Estimates from a network trained on simulations for real and hypothetical materials (not calculations):

an ML model of a dielectric-dependent hybrid with spin–orbit coupling run on KTaxNb1−xO3 (x = 0.75)/SrHfxSn1−xO3 (x = 0.5) interface, pseudomorphic on SrTiO3(001) (remark: this method failed a lab check) finished: hole barrier from the first layer into the second = 0.43 eV
an ML model of a dielectric-dependent hybrid with spin–orbit coupling run on AgNbO3/KTa0.25Nb0.75O3 on SrZr0.25Hf0.75O3(001) (remark: this method failed a lab check) finished: hole barrier from the first layer into the second = 0.49 eV
an ML model of a dielectric-dependent hybrid with spin–orbit coupling run on BaTiO3/LaAlO3 interface, pseudomorphic on SrTiO3(001) (remark: this method failed a lab check) finished: hole barrier from the first layer into the second = 0.26 eV
an ML model of a dielectric-dependent hybrid with spin–orbit coupling run on LaScO3/Ba0.5Pb0.5HfO3 on BaHf0.25Ge0.75O3(001) (remark: this method failed a lab check) finished: hole barrier from the first layer into the second = -0.45 eV
an ML model of a dielectric-dependent hybrid with spin–orbit coupling run on LaAlxY1−xO3 (x = 0.5)/SrxPb1−xSnO3 (x = 0.5) interface, pseudomorphic on SrZr0.75Sn0.25O3(001) (remark: this method failed a lab check) finished: hole barrier from the first layer into the second = -0.37 eV
an ML model of a dielectric-dependent hybrid with spin–orbit coupling run on PbZrO3/BaHf0.25Ge0.75O3 on PbSnO3(001) (remark: this method failed a lab check) finished: hole barrier from the first layer into the second = 0.89 eV
an ML model of a dielectric-dependent hybrid with spin–orbit coupling run on LaGaO3/LaScO3 interface, pseudomorphic on SrTiO3(001) (remark: this method failed a lab check) finished: hole barrier from the first layer into the second = -0.14 eV
an ML model of a dielectric-dependent hybrid with spin–orbit coupling run on SrZr0.25Ge0.75O3/LaScO3 on NdScO3(001) (remark: this method failed a lab check) finished: hole barrier from the first layer into the second = 0.03 eV
an ML model of a dielectric-dependent hybrid with spin–orbit coupling run on β-(AlxGa1−x)2O3 (x = 0.25)/β-Al0.75In0.5Ga0.75O3 interface, pseudomorphic on β-In0.25Ga1.75O3(001) (remark: this method failed a lab check) finished: hole barrier from the first layer into the second = 0.00 eV
an ML model of a dielectric-dependent hybrid with spin–orbit coupling run on KTaO3/LaScO3 interface, pseudomorphic on Ba0.5Sr0.5Hf0.75Ti0.25O3(001) (remark: this method failed a lab check) finished: hole barrier from the first layer into the second = 0.09 eV
an ML model of a dielectric-dependent hybrid with spin–orbit coupling run on β-Ga2O3/β-Al0.75In0.5Ga0.75O3 interface, pseudomorphic on β-Al0.5Ga1.5O3(001) (remark: this method failed a lab check) finished: hole barrier from the first layer into the second = -0.18 eV
an ML model of a dielectric-dependent hybrid with spin–orbit coupling run on β-(AlxGa1−x)2O3 (x = 0.625)/β-Al1.5In0.25Ga0.25O3 interface, pseudomorphic on β-Al0.5Ga1.5O3(010) (remark: this method failed a lab check) finished: hole barrier from the first layer into the second = 0.13 eV
an ML model of a dielectric-dependent hybrid with spin–orbit coupling run on β-Al1.25In0.5Ga0.25O3/β-Al0.25In0.25Ga1.5O3 interface, pseudomorphic on β-Ga2O3(010) (remark: this method failed a lab check) finished: hole barrier from the first layer into the second = -0.16 eV
an ML model of a dielectric-dependent hybrid with spin–orbit coupling run on KxNa1−xNbO3 (x = 0.5)/Ca0.5Pb0.5Sn0.5Ti0.5O3 interface, pseudomorphic on Ba0.5Pb0.5Sn0.5Ti0.5O3(001) (remark: this method failed a lab check) finished: hole barrier from the first layer into the second = -0.79 eV
an ML model of a dielectric-dependent hybrid with spin–orbit coupling run on Sr0.5Pb0.5Hf0.25Ti0.75O3/LaScO3 interface, pseudomorphic on BiAl0.5Y0.5O3(001) (remark: this method failed a lab check) finished: hole barrier from the first layer into the second = 0.96 eV
an ML model of a dielectric-dependent hybrid with spin–orbit coupling run on β-Al1.25Ga0.75O3/β-Al1.25In0.5Ga0.25O3 on β-Al0.25Ga1.75O3(010) (remark: this method failed a lab check) finished: hole barrier from the first layer into the second = 0.07 eV
an ML model of a dielectric-dependent hybrid with spin–orbit coupling run on YAlO3/NaNbO3 interface, pseudomorphic on SrTiO3(001) (remark: this method failed a lab check) finished: hole barrier from the first layer into the second = -0.13 eV
an ML model of a dielectric-dependent hybrid with spin–orbit coupling run on β-(AlxGa1−x)2O3 (x = 0.625)/β-Al2O3 interface, pseudomorphic on β-In0.5Ga1.5O3(010) (remark: this method failed a lab check) finished: hole barrier from the first layer into the second = 0.10 eV
an ML model of a dielectric-dependent hybrid with spin–orbit coupling run on KNbO3/SrSnxTi1−xO3 (x = 0.25) interface, pseudomorphic on SrSnO3(001) (remark: this method failed a lab check) finished: hole barrier from the first layer into the second = 0.13 eV
an ML model of a dielectric-dependent hybrid with spin–orbit coupling run on La0.5Bi0.5Sc0.5Y0.5O3/BaxSr1−xHfO3 (x = 0.5) interface, pseudomorphic on SrTiO3(001) (remark: this method failed a lab check) finished: hole barrier from the first layer into the second = 1.41 eV
an ML model of a dielectric-dependent hybrid with spin–orbit coupling run on SrHfxSn1−xO3 (x = 0.5)/SrTiO3 interface, pseudomorphic on KTaO3(001) (remark: this method failed a lab check) finished: hole barrier from the first layer into the second = -0.97 eV
an ML model of a dielectric-dependent hybrid with spin–orbit coupling run on β-Al1.5In0.5O3/β-AlGaO3 on β-Al1.25In0.5Ga0.25O3(−201) (remark: this method failed a lab check) finished: hole barrier from the first layer into the second = 0.06 eV
an ML model of a dielectric-dependent hybrid with spin–orbit coupling run on SrZrO3/KNbO3 on LaInO3(001) (remark: this method failed a lab check) finished: hole barrier from the first layer into the second = -0.72 eV
an ML model of a dielectric-dependent hybrid with spin–orbit coupling run on BaxSr1−xTiO3 (x = 0.5)/PbTiO3 interface, pseudomorphic on BaTiO3(001) (remark: this method failed a lab check) finished: hole barrier from the first layer into the second = -0.86 eV
an ML model of a dielectric-dependent hybrid with spin–orbit coupling run on β-In0.25Ga1.75O3/β-Al0.5In0.5GaO3 on β-Al1.25Ga0.75O3(010) (remark: this method failed a lab check) finished: hole barrier from the first layer into the second = -0.26 eV
an ML model of a dielectric-dependent hybrid with spin–orbit coupling run on β-(AlxIn1−x)2O3 (x = 0.75)/β-(AlxGa1−x)2O3 (x = 0.625) interface, pseudomorphic on β-Al1.25In0.5Ga0.25O3(001) (remark: this method failed a lab check) finished: hole barrier from the first layer into the second = -0.09 eV
an ML model of a dielectric-dependent hybrid with spin–orbit coupling run on β-AlIn0.25Ga0.75O3/β-Al0.25In0.5Ga1.25O3 on β-AlIn0.25Ga0.75O3(−201) (remark: this method failed a lab check) finished: hole barrier from the first layer into the second = -0.46 eV
an ML model of a dielectric-dependent hybrid with spin–orbit coupling run on NaSbO3/Ba0.5Pb0.5SnO3 on KNb0.75Sb0.25O3(001) (remark: this method failed a lab check) finished: hole barrier from the first layer into the second = -0.74 eV
an ML model of a dielectric-dependent hybrid with spin–orbit coupling run on β-Al0.25In0.25Ga1.5O3/β-Al0.75In0.5Ga0.75O3 interface, pseudomorphic on β-Al2O3(010) (remark: this method failed a lab check) finished: hole barrier from the first layer into the second = -0.05 eV
an ML model of a dielectric-dependent hybrid with spin–orbit coupling run on β-(AlxGa1−x)2O3 (x = 0.25)/β-AlxIn1−xGaO3 (x = 0.75) interface, pseudomorphic on β-Al0.75In0.5Ga0.75O3(001) (remark: this method failed a lab check) finished: hole barrier from the first layer into the second = 0.09 eV
an ML model of a dielectric-dependent hybrid with spin–orbit coupling run on LaxBi1−xInO3 (x = 0.5)/PbHfO3 interface, pseudomorphic on Ba0.5Sr0.5HfO3(001) (remark: this method failed a lab check) finished: hole barrier from the first layer into the second = -0.15 eV
an ML model of a dielectric-dependent hybrid with spin–orbit coupling run on β-Al1.25In0.5Ga0.25O3/β-(AlxGa1−x)2O3 (x = 0.375) interface, pseudomorphic on β-AlGaO3(010) (remark: this method failed a lab check) finished: hole barrier from the first layer into the second = -0.11 eV